{"formula": "Mg2Sr3Te3Se2", "sg": "P-1, #2", "xc": "ML-r2SCAN+rVV10", "energy separation ΔE to the next valence band [eV]": 0.11}
{"formula": "RhNaI4", "sg": "P2/m, #10", "xc": "ML-r2SCAN+rVV10", "energy separation ΔE to the next valence band [eV]": 0.07}
{"formula": "SnSbTe", "sg": "Pnma", "xc": "ML-r2SCAN+rVV10", "energy separation ΔE to the next valence band [eV]": 0.01}
{"formula": "Fr2TeSe4", "sg": "C2/m, #12", "xc": "ML-r2SCAN+rVV10", "energy separation ΔE to the next valence band [eV]": 0.38}
{"formula": "C14H16N2O6Zn", "sg": "P2_1/c, #14", "xc": "ML-r2SCAN+rVV10", "energy separation ΔE to the next valence band [eV]": 0.00}
{"formula": "Nb2SeSF6", "sg": "Cmcm", "xc": "ML-r2SCAN+rVV10", "energy separation ΔE to the next valence band [eV]": 0.05}
{"formula": "Mg2Sc2Zn4Cl13F2", "sg": "C2/m", "xc": "ML-r2SCAN+rVV10", "energy separation ΔE to the next valence band [eV]": 1.65}
{"formula": "Na2RbLaF6", "sg": "P21/c", "xc": "ML-DFT-r2SCAN", "energy separation ΔE to the next valence band [eV]": 0.00}
{"formula": "AuSbS2", "sg": "P2_1/c, #14", "xc": "ML-r2SCAN+rVV10", "energy separation ΔE to the next valence band [eV]": 0.09}
{"formula": "Ga2Li3SbTeO10", "sg": "C2/m, #12", "xc": "ML-DFT-r2SCAN", "energy separation ΔE to the next valence band [eV]": 0.08}
{"formula": "Au2AgYRb2I2O4", "sg": "P1, #1", "xc": "ML-r2SCAN+rVV10", "energy separation ΔE to the next valence band [eV]": 0.38}
{"formula": "C7H15F6Cs2O2P", "sg": "P21", "xc": "ML-r2SCAN+rVV10", "energy separation ΔE to the next valence band [eV]": 0.00}
{"formula": "PaLi2KS4", "sg": "P2/m, #10", "xc": "ML-r2SCAN+rVV10", "energy separation ΔE to the next valence band [eV]": 0.28}
{"formula": "VBiBa2O6", "sg": "Cmc2_1, #36", "xc": "ML-DFT-r2SCAN", "energy separation ΔE to the next valence band [eV]": 0.44}
{"formula": "CaBr2", "sg": "I4/mmm, #139", "xc": "ML-r2SCAN+rVV10", "energy separation ΔE to the next valence band [eV]": 0.19}
{"formula": "Al2GaAgTe4", "sg": "P21/c", "xc": "ML-r2SCAN+rVV10", "energy separation ΔE to the next valence band [eV]": 0.02}